Approximate values: calculated results with some random noise added.

Here the interfacial segregation energy relative to bulk In0.5Ga0.5P for substitutional Cd on the Al, Ga or In site at the In0.5Al0.5P/In0.5Ga0.5P(001) heterointerface (0.78×10¹⁴ per cm²) is given by approximate DFT-r2SCAN as about 0.02 eV.
Checked the approximate DFT-r2SCAN segregation energy from bulk Ge for O_i at the Ge/Si(001) heterointerface (0.84×10¹⁴ per cm²) (remark: a nearly equal site gives another shift) and got about -1.66 eV.
As for Al substituting for Ge or Si at the Si0.5Ge0.5/Si(110) heterointerface (1.19×10¹⁴ per cm²) (remark: the alloy is an ordered stand-in), the interfacial segregation energy relative to bulk Si0.5Ge0.5 with approximate DFT-r2SCAN comes out at about 0.0 eV.
Using approximate DFT-HSE06, we find that the segregation energy from bulk Si for substitutional Ga on Ge or Si sites at the Ge/Si(111) interface (1.95×10¹⁴ per cm²) is about -0.6 eV.
This section concerns P substituting for As at the Al0.25Ga0.75As/GaAs(001) heterointerface (1.56×10¹⁴ per cm²), whose interfacial segregation energy relative to bulk Al0.25Ga0.75As in approximate DFT-HSE06 is -0.1 eV.
We report the approximate DFT-HSE06 interfacial segregation energy relative to bulk GaAs for C substituting for As at the In0.25Ga0.75As/GaAs(001) heterointerface (1.56×10¹⁴ per cm²) as -0.2 eV.
Approximate DFT-r2SCAN predicts the segregation energy from bulk Si for substitutional Tl on Ge or Si sites at the Ge/Si(110) interface (1.59×10¹⁴ per cm²) to be -0.24 eV.
Within the approximate DFT-r2SCAN approximation, the interfacial segregation energy relative to bulk InP for substitutional Fe on the Al or In site at the In0.5Al0.5As/InP(001) heterointerface (1.43×10¹⁴ per cm²) takes the value about -0.11 eV.
Our approximate DFT-HSE06 estimate of the interfacial segregation energy relative to bulk In0.5Ga0.5As for substitutional Fe on the Al, Ga or In site at the In0.5Al0.5As/In0.5Ga0.5As(001) heterointerface (1.44×10¹⁴ per cm²) is 0.00 eV.
For the interfacial segregation energy relative to bulk In0.25Ga0.75N of substitutional Fe on the Ga or In site at the In0.25Ga0.75N/GaN(0001) heterointerface (2.85×10¹⁴ per cm²) (remark: a nearly equal site gives another shift), approximate DFT-HSE06 yields about 0.0 eV.
The approximate DFT-r2SCAN number for the segregation energy from bulk Ge of H_i at the Ge/Si(111) heterointerface (1.95×10¹⁴ per cm²) is -0.06 eV.
Estimated interfacial segregation energy relative to bulk AlAs for Sc in place of Al or Ga at the interface of AlAs on GaAs(001) (1.56×10¹⁴ per cm²) (approximate DFT-r2SCAN): about 0.08 eV.
For Li_i at the Ge/Si(110) heterointerface (1.59×10¹⁴ per cm²), we find the approximate DFT-HSE06 segregation energy from bulk Ge to be about 0.0 eV.
Within the approximate DFT-HSE06 approximation, the segregation energy from bulk Ge for substitutional Sb on Ge or Si sites at the Si0.5Ge0.5/Ge(001) interface (1.55×10¹⁴ per cm²) (remark: the alloy is an ordered stand-in) takes the value -0.1 eV.
For the interfacial segregation energy relative to bulk GaN for O substituting for N at the In0.25Ga0.75N/GaN(0001) heterointerface (0.95×10¹⁴ per cm²), the approximate DFT-r2SCAN value is about -0.60 eV.
What does approximate DFT-HSE06 give for the interfacial segregation energy relative to bulk Si0.5Ge0.5 of Mg substituting for Ge or Si at the Si0.5Ge0.5/Si(111) heterointerface (1.95×10¹⁴ per cm²) (remark: the alloy is an ordered stand-in)? about 0.1 eV.
The short answer is that the approximate DFT-r2SCAN interfacial segregation energy relative to bulk In0.5Ga0.5P for substitutional O on the As or P site at the In0.5Ga0.5P/GaAs(001) heterointerface (1.56×10¹⁴ per cm²) is about 0.02 eV.
